Approximate values from a learned model (not simulated directly):

SrLaY2Co [P4/mmm] was studied in ML-r2SCAN meta-GGA, where its resistivity–mean free path product along the best axis equals 20 ×10⁻¹⁶ Ω m².
Within ML-r2SCAN meta-GGA, W2O5 [Cmmm] is found to have a magnetization M of 0.00 μ_B/atom.
C8H13NO3S [P21] was studied in ML-r2SCAN meta-GGA, where its frequency of the highest phonon mode equals 3275 cm⁻¹.
Within ML-r2SCAN meta-GGA, BaPd4ZrGa2 [C2/m] is found to have a wavelength at the reflectance minimum of 469 nm.
Within ML-r2SCAN meta-GGA, RbH3S2O8 [P21/c] is found to have a predicted minimum direct band gap of 6.6 eV.
NaCrP4O12 [C2/c] was studied in ML-r2SCAN+U, where its longitudinal elastic wave velocity (v_l) equals 5.8 km/s.
Within ML-r2SCAN+rVV10, Fd-3m CoCr2O4(100) on Pm-3m BaSnO3(100) is found to have a closest atomic contact across the interface of 1.9 angstrom.
SrZn2F6 [P-31m] was studied in ML-r2SCAN meta-GGA, where its energy distance from the lowest conduction band to the next equals 3.2 eV.
Within ML-r2SCAN meta-GGA, MgMn3In5FeGe5 [I-4m2] is found to have a Poisson's ratio ν of 0.26.
Ba2CaGa2N4 [C2/m] (at 300 K) was studied in ML-r2SCAN+rVV10, where its median heat-carrier lifetime equals 11 ps.
Within ML-r2SCAN meta-GGA, BaPt2In3 [P63/mmc] is found to have an average sound velocity of 1.9 km/s.
BeI2 [Ibam] was studied in ML-r2SCAN+SOC, where its spin-splitting energy ΔE (VB) equals 0.0 meV.